Neural-network predictions for real and hypothetical materials

Sr3CaIr8 [R3m] by ML-r2SCAN -> plasma energy 3.4 eV
Sc2V2Ir9Au3 [P4/mmm] by ML-r2SCAN -> plasma energy 4.0 eV
HfNbScFe [F-43m] by ML-r2SCAN -> plasma energy 4.1 eV
Mg4HgCd3 [I4/mmm] by ML-r2SCAN -> plasma energy 7.9 eV
Co4Cu6Ni5Pt5 [P4/mmm] by ML-r2SCAN -> plasma energy 5.2 eV
TbLiMg2 [Cmcm] by ML-r2SCAN -> plasma energy 3.5 eV
LaFeCo [Imma] by ML-r2SCAN -> plasma energy 3.0 eV
Fe15Pd44P [P4/m] by ML-r2SCAN -> plasma energy 3.8 eV